Neural-network predictions for possibly hypothetical materials (not first-principles results):

crystal	space group	case	functional	remark	result
BaBe2Sb2	C2	-	ML-r²SCAN+rVV10	without LO-TO splitting	top optical phonon 507 cm-1
(10-12) La5BiTe4 surface	P6_3/mmc	-	ML-r²SCAN	-	work function 2.80 eV
InAlP (In fraction 0.9375)/Zn0.8125Mg0.1875S0.25Se0.75 heterostructure (substrate: ZnTe(001))	-	-	ML-HSE06 with spin–orbit coupling	this method failed a lab check	hole barrier from the first layer into the second 0.47 eV
Sr2Hf3Te6O2	Pmmn	temperature: 300	ML-r²SCAN	-	mean lattice thermal conductivity with one isotope of each element at 300 K by the Boltzmann equation in r2SCAN 1.91 W/(m K)
In0.3125Ga0.6875As0.5625Sb0.4375/InAs heterostructure (substrate: GaSb(001))	-	-	ML-HSE06 with spin–orbit coupling	this method failed a lab check	hole barrier from the first layer into the second 0.39 eV
a-Sn–Ge–Te (7 at.% Sn, 13 at.% Ge and 80 at.% Te)	-	-	ML-r²SCAN+rVV10	a learned potential made the glass	formation energy 0.06 eV/atom
ZnSb2O3Cl2	Pnma	carbon dopant on an oxygen site (CO)	ML-HSE06	further charges may be stable	transition level above valence band (0/-1) 2.05 eV
GaTeCl2F7	Pnnm	-	ML-r²SCAN	-	electronic permittivity by r2SCAN 2.32
Ba10V3B10As2O30	P1	-	ML-r²SCAN+U	-	hole mass 17.2 m_e
K2HgO2(101) grown on V2O5(001)	-	-	ML-r²SCAN+rVV10 with HSE06 band edges	-	valence offset (film less substrate) 1.69 eV
CaIr2P2	P3_221	oxygen dopant on a phosphorus site (OP)	ML-HSE06	further charges may be stable	transition level above valence band (0/-1) 0.20 eV
GdYH4	P-3	-	ML-r²SCAN	-	phonon-limited resistivity at 300 K 42.4 μΩ cm